Q: What does ML-r2SCAN meta-GGA give for ZrTi3BeOs3 (P4/n)?
A: The estimated band gap is 0.00 eV.

Q: What does ML-r2SCAN meta-GGA give for Sn4In15Ca (P4/mmm, #123)?
A: The estimated band gap is 0.00 eV.